Approximate values: calculated results with some random noise added.

Approximate r²SCAN (VASP, unrelaxed) predicts the ΔΦBn for As_i in the a-Ti0.50Ge0.50 layer of a contact to Ge (site 1, coordination 3 Ti + 5 Ge, sample 1) to be about 0.0 eV.
Checked the approximate r²SCAN+rVV10 with HSE06 band edges n-type Schottky barrier for ZrS2 monolayer/Sb(0001) (remark: this method failed a lab check: a barrier's change between two contacts, against spectra) and got 0.3 eV.
Approximate HSE06 | a vacancy of Sn next to a vacancy of Sn in alpha-SnO (P4/nmm) (remark: the host may rearrange around v_Sn–v_Sn(-2)) | pair binding energy (positive = bound) for neutral defects | 0.15 eV
The approximate r2SCAN value of the binding energy between a solute atom and a vacancy (positive if favourable) for diffusion of the Cu_Rh-Va_Rh complex in elemental rhodium (Rh) is about -0.04 eV.
Approximate r²SCAN+rVV10 with HSE06 band edges | the cubic NaF(100)/cubic PbS(100) heterojunction | conduction-band edge of NaF above that of PbS | 4.3 eV
The approximate r²SCAN (VASP, relaxed) prediction for the segregation energy with respect to a bulk site of Se for Si in plane 3 (site 4, with 4 Si as neighbours) at a contact of amorphous Ti0.50Si0.50 on Si, sample 14 is -1.64 eV.
We consider Pmn21 Ag3AsS4(010) on Pmn21 Cu2HgSiSe4(010), for which the approximate r²SCAN+rVV10 work of interfacial separation is about 0.79 J m-2.
Q: What is the approximate r²SCAN+rVV10 rigid work of separation for monolayer arsenene on Ni(100)? A: about 2.29 J m-2.
Estimated pair binding energy (positive = bound) for Si_B^- + Va_N^- → (Si_B-Va_N)^2- for Si on B's site next to a vacancy of N in h-BN (P63/mmc) (approximate PBE0): about 2.9 eV.
